According to ML-r2SCAN, orthorhombic InMn₃O₆ (Cmmm, No. 65) has a K0 of 174 GPa. At the ML-r2SCAN level, orthorhombic BaScSi₂Al (Imm2, No. 44) shows a K0 of 61 GPa. At the ML-r2SCAN level, monoclinic In₂CuAl₂ (C2/m, No. 12) shows a K0 of 69 GPa. At the ML-r²SCAN+rVV10 level, Sc2CrMo2O12 (Fmm2) shows a K0 of 45.8 GPa. At the ML-r²SCAN+rVV10 level, triclinic CuC₁₀Br₂H₈Cl₄ (P1̄, No. 2) shows a K0 of 14.4 GPa. According to ML-r²SCAN+rVV10, Hf2TlCo5SiP3 (R-3m) has a K0 of 150 GPa. At the ML-r2SCAN level, Ba3Zn2Ga3 (Cmcm) shows a K0 of 29.6 GPa. According to ML-r2SCAN, monoclinic Ca₂AgZnGa (P2₁/m, No. 11) has a K0 of 44.4 GPa. According to ML-r²SCAN+rVV10, trigonal HgGd₂S₄ (P3, No. 143) has a K0 of 66 GPa. At the ML-r²SCAN+rVV10 level, rhombohedral Y₃Te₄Pd₅Rh₃Pb₃ (R3̄m, No. 166) shows a K0 of 101 GPa. At the ML-r2SCAN level, trigonal Ti₃AlBS₂ (P3̄m1, No. 164) shows a K0 of 126 GPa. At the ML-r²SCAN+rVV10 level, monoclinic In₂Sn₂S₃ (C2/c, No. 15) shows a K0 of 30.2 GPa. At the ML-r²SCAN+U+rVV10 level, tetragonal K₂AlTl₄CrF₁₂ (P4mm, No. 99) shows a K0 of 39.4 GPa. According to ML-r2SCAN, trigonal VRhIrZn (P3̄m1, No. 164) has a K0 of 240 GPa. At the ML-r2SCAN level, hexagonal Hf₂SbAs (P6₃/mmc, No. 194) shows a K0 of 119 GPa. At the ML-r²SCAN+rVV10 level, orthorhombic SrBrCl (Pnma, No. 62) shows a K0 of 35.0 GPa. According to ML-r2SCAN, Ruddlesden–Popper BaLa₂In₂O₇ has a K0 of 134 GPa. At the ML-r2SCAN level, orthorhombic Mg₆Si₅Cu (Immm, No. 71) shows a K0 of 70 GPa. At the ML-PBEsol level, Cu3Ni18Sb2Te (P-6m2) shows a K0 of 196 GPa. At the ML-r2SCAN level, Ca2Ga3C4 (P21) shows a K0 of 89 GPa. At the ML-r2SCAN level, tetragonal PrRe₄B₄ (P4₂/n, No. 86) shows a K0 of 271 GPa. According to ML-r²SCAN+rVV10, cubic Ru₃Sn₄Sb₃ (Im3̄m, No. 229) has a K0 of 128 GPa. According to ML-r2SCAN, hexagonal Li₂Sc₂ZnGe₂S₈ (P6̄c2, No. 188) has a K0 of 41.8 GPa. According to ML-r²SCAN+U, orthorhombic Co₂AlO₄ (Imma, No. 74) has a K0 of 213 GPa.